Estimates for ideal, clean interfaces

a C40 TaGe2 (10-11)/rhombohedral MnTiO3 (01-12) stack was studied in surrogate r2SCAN+rVV10 (remark: this method failed a lab check: work of separation), where its interface separation energy equals 1.46 J m⁻².
a hexagonal HfB2 (0001)/hexagonal TaSi2 (0001) stack was studied in surrogate r2SCAN+rVV10, where its interface separation energy equals 5.2 J m⁻².
Within surrogate r2SCAN+rVV10, a cubic ScPt (110)/hexagonal Sr (10-10) stack is found to have an interface separation energy of 1.44 J m⁻².
a trigonal SrMg2Sb2 (0001)/triclinic In4Sn3O12 (001) stack was studied in surrogate r2SCAN+rVV10, where its interface separation energy equals 2.16 J m⁻².
Within surrogate r2SCAN+rVV10, a cubic ScAs (100)/rock-salt LiF (100) stack (remark: this method failed a lab check: work of separation) is found to have an interface separation energy of 0.47 J m⁻².
a stannite Cu2CdGeTe4 (110)/rhombohedral KSmS2 (10-14) stack was studied in surrogate r2SCAN+rVV10, where its interface separation energy equals 0.47 J m⁻².
Within surrogate r2SCAN+rVV10, a tetragonal NbAs (101)/tetragonal Ta2Si (101) stack is found to have an interface separation energy of 3.24 J m⁻².
a tetragonal TiAl3 (101)/C15 YRh2 (111) stack was studied in surrogate r2SCAN+rVV10, where its interface separation energy equals 3.69 J m⁻².
Within surrogate r2SCAN+rVV10, a monoclinic CuAl (10-1)/cubic LaMg (100) stack is found to have an interface separation energy of 2.72 J m⁻².
a tetragonal TiGa3 (112)/perovskite LaRhO3 (110) stack was studied in surrogate r2SCAN+rVV10 (remark: this method failed a lab check: work of separation), where its interface separation energy equals 2.84 J m⁻².
Within surrogate r2SCAN+rVV10, a rhombohedral Ni3C (10-14)/tetragonal TiGa3 (001) stack is found to have an interface separation energy of 3.85 J m⁻².
a cubic ScSe (100)/tetragonal Cu2WS4 (001) stack was studied in surrogate r2SCAN+rVV10 (remark: this method failed a lab check: work of separation), where its interface separation energy equals 0.97 J m⁻².
a hexagonal TiSe (10-10)/bcc K (110) stack was studied in surrogate r2SCAN+rVV10, where its interface separation energy equals 0.62 J m⁻².
Ir (001) bonded to IrSi (011) was studied in surrogate r2SCAN+rVV10 (remark: this method has passed no lab check, and failed one on pairs that react), where its work of interfacial separation per unit area equals 4.48 J m⁻².
Within surrogate r2SCAN+rVV10, an orthorhombic Ni2Ge (001)/β-TeO3 (01-12) stack (remark: this method failed a lab check: work of separation) is found to have an interface separation energy of 3.35 J m⁻².
Within surrogate r2SCAN+rVV10, an orthorhombic Pd2B (101)/hexagonal MoSe2 (0001) stack (remark: this method failed a lab check: work of separation) is found to have an interface separation energy of 0.84 J m⁻².